Q: What does an ML model of a dielectric-dependent hybrid + SOC give for KSbO3/La0.5Bi0.5ScO3 on BaTiO3(001) (remark: this method failed a lab check)?
A: The Ev(first layer) - Ev(second layer) is -1.2 eV.

Q: What does an ML model of a dielectric-dependent hybrid + SOC give for the interface of β-Ga1.5Al0.5O3 with β-Al0.75In0.5Ga0.75O3 on a (−201) β-Al0.5In0.5GaO3 substrate (remark: this method failed a lab check)?
A: The Ev(first layer) - Ev(second layer) is -0.1 eV.

Task: estimate the ML model of a dielectric-dependent hybrid + SOC result for the interface of SrHf0.25Zr0.75O3 with PbZrO3 on a (001) Ca0.5Pb0.5HfO3 substrate (remark: this method failed a lab check).
Answer: Ev(first layer) - Ev(second layer) -1.3 eV

Task: estimate the ML model of a dielectric-dependent hybrid + SOC result for the interface of β-Al0.5In0.25Ga1.25O3 with β-In0.5Al1.5O3 on a (001) β-Al0.75In0.25GaO3 substrate (remark: this method failed a lab check).
Answer: Ev(first layer) - Ev(second layer) 0.3 eV

Task: estimate the ML model of a dielectric-dependent hybrid + SOC result for the interface of β-Sc2O3 with β-In0.5Al0.5GaO3 on a (−201) β-Ga2O3 substrate (remark: this method failed a lab check).
Answer: Ev(first layer) - Ev(second layer) -0.4 eV

Task: estimate the ML model of a dielectric-dependent hybrid + SOC result for β-AlIn0.25Ga0.75O3/β-AlIn0.5Ga0.5O3 on β-Ga2O3(010) (remark: this method failed a lab check).
Answer: Ev(first layer) - Ev(second layer) 0.0 eV

Q: What does an ML model of a dielectric-dependent hybrid + SOC give for the interface of BaTiO3 with PbTiO3 on a (001) PbHf0.25Ti0.75O3 substrate (remark: this method failed a lab check)?
A: The Ev(first layer) - Ev(second layer) is -0.9 eV.

Task: estimate the ML model of a dielectric-dependent hybrid + SOC result for Ba0.5Pb0.5TiO3/AgTaO3 on BaSn0.25Ti0.75O3(001) (remark: this method failed a lab check).
Answer: Ev(first layer) - Ev(second layer) 0.3 eV

Q: What does an ML model of a dielectric-dependent hybrid + SOC give for β-AlGaO3/β-Ga2O3 on β-AlIn0.25Ga0.75O3(010) (remark: this method failed a lab check)?
A: The Ev(first layer) - Ev(second layer) is 0.0 eV.

Q: What does an ML model of a dielectric-dependent hybrid + SOC give for the interface of BiGa0.25Al0.75O3 with KTaO3 on a (001) CaZr0.75Ti0.25O3 substrate (remark: this method failed a lab check)?
A: The Ev(first layer) - Ev(second layer) is 0.7 eV.

Task: estimate the ML model of a dielectric-dependent hybrid + SOC result for β-Al1.25In0.5Ga0.25O3/β-Al0.25In0.25Ga1.5O3 on β-In0.25Ga1.75O3(−201) (remark: this method failed a lab check).
Answer: Ev(first layer) - Ev(second layer) -0.1 eV

Q: What does an ML model of a dielectric-dependent hybrid + SOC give for KNb0.75Sb0.25O3/PbTiO3 on PbSnO3(001) (remark: this method failed a lab check)?
A: The Ev(first layer) - Ev(second layer) is -1.0 eV.

Task: estimate the ML model of a dielectric-dependent hybrid + SOC result for the interface of β-Ga2O3 with β-Ga0.75Al1.25O3 on a (001) β-Al0.5In0.25Ga1.25O3 substrate (remark: this method failed a lab check).
Answer: Ev(first layer) - Ev(second layer) 0.2 eV

Task: estimate the ML model of a dielectric-dependent hybrid + SOC result for SrSnO3/KTa0.5Nb0.5O3 on K0.5Na0.5TaO3(001) (remark: this method failed a lab check).
Answer: Ev(first layer) - Ev(second layer) -0.5 eV

Task: estimate the ML model of a dielectric-dependent hybrid + SOC result for the interface of SrGe0.75Hf0.25O3 with KNbO3 on a (001) SrTiO3 substrate (remark: this method failed a lab check).
Answer: Ev(first layer) - Ev(second layer) 0.0 eV

Task: estimate the ML model of a dielectric-dependent hybrid + SOC result for the interface of BaTiO3 with BaTi0.75Sn0.25O3 on a (001) Sr0.5Pb0.5HfO3 substrate (remark: this method failed a lab check).
Answer: Ev(first layer) - Ev(second layer) 0.3 eV